## germanium-antimony-sulfur glass (7 at.% Ge, 16 at.% Sb and 77 at.% S)
an ML model of a learned potential results
ρ: 3.0 g/cm3